glassy 45.9Al2O3-37.6Y2O3-16.5SiO2 (mol%) / ML-DFT-r2SCAN (remark: a learned potential made the glass) / total dielectric constant (electronic + ionic): 12.0
glassy B0.69Mg0.22Y0.09O0.652N0.492 / ML-DFT-r2SCAN (remark: a learned potential made the glass) / total dielectric constant (electronic + ionic): 7.7
amorphous Sb90C10 at 2.298 g/cm³ / ML-DFT-r2SCAN (remark: a learned potential made the glass) / total dielectric constant (electronic + ionic): 27.1
glassy Al0.82Si0.1Ta0.08O0.652N0.652 / ML-DFT-r2SCAN (remark: a learned potential made the glass) / total dielectric constant (electronic + ionic): 10.5
glassy 65ZnO-21HfO2-8WO3-6SnO2 (mol%) / ML-DFT-r2SCAN (remark: a learned potential made the glass) / total dielectric constant (electronic + ionic): 15.8
glassy Si0.96Al0.04O1.032N0.632 / ML-DFT-r2SCAN (remark: a learned potential made the glass) / total dielectric constant (electronic + ionic): 5.67
glassy Sb23Si29Ge5Se43 / ML-DFT-r2SCAN (remark: a learned potential made the glass) / total dielectric constant (electronic + ionic): 12.5
glassy Si31C45H24 (density 1.384 g/cm³) / ML-DFT-r2SCAN (remark: a learned potential made the glass) / total dielectric constant (electronic + ionic): 5.88
glassy Y17Si24Se59 / ML-DFT-r2SCAN (remark: a learned potential made the glass) / total dielectric constant (electronic + ionic): 10.9
glassy 38.8Al2O3-45SiO2-16.3B2O3 (mol%) / ML-DFT-r2SCAN (remark: a learned potential made the glass) / total dielectric constant (electronic + ionic): 5.65
glassy 60Ga2O3-31In2O3-9K2O (mol%) / ML-DFT-r2SCAN (remark: a learned potential made the glass) / total dielectric constant (electronic + ionic): 12.3
amorphous Si50La23Fe18Al9 oxynitride with 20% N / ML-DFT-r2SCAN (remark: a learned potential made the glass) / total dielectric constant (electronic + ionic): 11.8